| formula | space group | theory | intensity of the strongest IR band [km/mol] |
|---|---|---|---|
| niobyl phosphate | P4̄m2, no. 115 | ML-r²SCAN+rVV10 and r²SCAN | 4337 |
| N₁₈NaSi₁₀Sr₄Ta | Cc, no. 9 | ML-DFT-r2SCAN | 4072 |